# Properties predicted by machine learning for real and hypothetical materials

[ML-r²SCAN+rVV10] amorphous Te₆₇Se₂₅Sb₈ (remark: a learned potential made the glass): formation energy = 0.1 eV/atom
[ML-r²SCAN+rVV10] amorphous In₀.₄₇Zn₀.₃₅Sn₀.₁₈O₁.₄₁₅ (remark: a learned potential made the glass): formation energy = -1.7 eV/atom